Neural-network predictions for real and hypothetical materials

We ran ML-r²SCAN+rVV10 on P63/mmc Hf(0001) on R-3m NaN3(01-12) (remark: this method failed a lab check) and found that its work of separation is 2.74 J/m2. When Ti5Sn3 on ZnS(001) is calculated with ML-r2SCAN, the interfacial energy per unit area (γ_int) is -0.11 J/m2. When amorphous HfO2 covered by crystalline W3Co is calculated with ML-r2SCAN (remark: a learned potential made the glass; this method failed a lab check), the effective metal work function is 4.08 eV. We ran ML-r2SCAN on Ta3Au4Pd (Pmmm, orthorhombic) and found that its estimated band gap is 0.00 eV. When K4VBi2PW2O16 (P-1) is calculated with ML-r2SCAN, the hole effective mass is 8.9 mₑ. When melt-quenched amorphous As22Ge45Se11Te22 is calculated with ML-HSE06 (remark: a learned potential made the glass), the estimated energy gap excluding band tails is 1.40 eV. We ran ML-HSE06+SOC on GaSb/In0.1875Al0.8125As0.375Sb0.625 on GaSb(110) (remark: this method failed a lab check) and found that its valence band offset (GaSb relative to In0.1875Al0.8125As0.375Sb0.625) is 0.53 eV. When the (101) surface of SmYFeBiO4 (Fmmm) is calculated with an ML model of the study of adsorption in HSE06+D4 (starting from r²SCAN's structures), the CO adsorption energy (HSE06+D4) is -1.01 eV. We ran ML-r2SCAN on V5SiRu6 (Cmmm, orthorhombic) and found that its intraband plasma frequency is 3.60 eV. When O on S's site in As2S3 (P-1) is calculated with ML-r²SCAN+rVV10 with HSE06 band edges (remark: further charges may be stable), the acceptor level (0/-) above Ev is 2.40 eV. When the Sr–Be antisite pair in strontium fluoroberyllate (SrBeF4) (I41/a, tetragonal) (charge: 0) is calculated with ML-r2SCAN, the antisite pair formation energy (nearby sites) is 3.93 eV. We ran ML-r²SCAN+rVV10 with HSE06 band edges on Fm-3m Li2Se(111) on Pm-3m BaSnO3(110) and found that its valence band offset (Li2Se relative to BaSnO3) is 2.31 eV. We ran ML-r²SCAN+rVV10 on melt-quenched amorphous Si0.42La0.23Nb0.21Zr0.14O1.99 (remark: a learned potential made the glass) and found that its mass density is 4.29 g/cm^3. When melt-quenched amorphous Hf0.7Al0.18Zr0.12O1.91 is calculated with ML-r²SCAN with HSE06's shift (remark: a learned potential made the glass; this method failed a lab check), the estimated Tauc-plot optical bandgap is 5.43 eV. We ran ML-DD-RSH-CAM on a Cr-for-Mg substitution in Li4Ca2MgSi2N6 (C2/m, monoclinic) (remark: further charges may be stable) and found that its acceptor level (0/-) above Ev is 5.12 eV. When melt-quenched amorphous Si0.73B0.27O1.865 is calculated with ML-r²SCAN+rVV10 (remark: a learned potential made the glass), the formation energy is -2.87 eV atom⁻¹. When CsMgBi (P4/nmm, tetragonal) is calculated with ML-r²SCAN+rVV10, quasi-harmonic to first order, the r²SCAN orientation-averaged coefficient of linear thermal expansion at 300 K is 21.6 ppm/°C. When melt-quenched amorphous Zr0.95La0.05OxNy (N/(N+O) = 0.36) is calculated with ML-r²SCAN+rVV10 (remark: a learned potential made the glass), the Young's modulus is 144 GPa. We ran an ML model of the study of adsorption in HSE06+D4 (starting from r²SCAN+rVV10's structures) on the (11-20) surface of YHfSiP (R3m) and found that its CO adsorption energy (HSE06+D4) is -1.57 eV. We ran ML-r2SCAN on a dilute Rh solute in Sn (I4/mmm) and found that its impurity solution energy relative to its pure element is -0.32 eV. We ran ML-r²SCAN+rVV10 on C14H26N2O8 (C2, monoclinic) and found that its K0 is 17.1 GPa. We ran ML-r2SCAN on Fe48Si23C (I41/amd, tetragonal) and found that its enthalpy of formation is -0.19 eV atom⁻¹. When LaAl6ZnNiAg4 (P3m1) is calculated with ML-r²SCAN+rVV10, the enthalpy of formation is -0.29 eV atom⁻¹. When the ML HfSe2/Zn(10-10) interface is calculated with ML-r²SCAN+rVV10, the unrelaxed interfacial cleavage energy is 0.43 J/m2. We ran ML-r²SCAN+rVV10 on the neutral Se vacancy in Cd4Te2SeS (Pc, monoclinic) (Se-rich regime) and found that its formation energy E_f is 2.89 eV. We ran ML-r2SCAN on an amorphous SiO2–HfO2 dielectric stack incorporating a layer of Sn–Bi–O with cation fractions of 75% Sn and 25% Bi (remark: a learned potential made the glass; this method failed a lab check; the HfO2 is largely crystalline) and found that its ΔVth is -0.212 V. We ran an ML model of a learned potential on amorphous Ge18Ga4S56Te22 and found that its mass density is 3.42 g/cm^3. When MgZn2O3(1 0 1) surface (Imm2, orthorhombic) (from the bulk band edges) is calculated with ML-r2SCAN, the VBM depth below vacuum is 5.93 eV. When melt-quenched amorphous Hf0.43Ti0.36Zr0.11Al0.1O1.95 is calculated with ML-r2SCAN (remark: a learned potential made the glass), the εs is 21.4. We ran ML-r²SCAN with HSE06 band edges on CaGe on CdZnTe2(001) (remark: this method failed a lab check) and found that its Schottky barrier height for electrons is 0.11 eV. When RbMoReO7 (Cmc21, orthorhombic) is calculated with ML-r²SCAN+U (remark: without LO-TO splitting), the maximum zone-center phonon frequency (no LO-TO splitting) is 1038 1/cm. We ran ML-r2SCAN on melt-quenched amorphous Ge13Se15Ta12Te60 (remark: a learned potential made the glass) and found that its εs is 23.5.